scheelite LaNbO4 | ML-r2SCAN and HSE06 | static ε_r: 18.1
Zr5Co3NiGe2 (Cm), V_Zr (q = 0) center, in the zirconium-rich limit | ML-DFT-PBEsol | defect formation energy: 2.94 eV
Ta3Mo3C (Fd-3m) | ML-r2SCAN, quasi-harmonic to first order | average linear CTE at 300 K (r2SCAN): 5.0 ppm/°C
Ca3SrTi4O12 (I4mm), O vacancy hopping, ion charge: -2, path: the easiest | ML-r2SCAN on a learned potential's paths | migration energy: 0.54 eV
C10H8Br2N2Pd (C2/c) | ML-DFT-HSE06 | estimated energy gap: 3.14 eV
Rb3(CS3)F (R-3c), F_S center | ML-r2SCAN with HSE06 band edges (remark: further charges may be stable) | (0/+) defect level above the top of the valence band: 1.64 eV
ZnGa2Se4(100)/KAlF4(001) heterointerface | ML-r2SCAN+rVV10 with HSE06 band edges | ΔE_v (ZnGa2Se4 relative to KAlF4): 0.85 eV
BaGaSiH (P3m1) | ML-DFT-HSE06 | optical dielectric constant: 13.1